Estimates for ideal, clean interfaces

Crystal  Method  Remark  W_sep [J/m²]
Nb2B3(010) (Cmcm)/InBr(010) (Cmcm) interface  ML-predicted r2SCAN+rVV10  this method failed a lab check: work of separation  1.35
ThN(100) (Fm-3m)/Ta5B6(010) (Cmmm) interface  ML-predicted r2SCAN+rVV10  -  3.24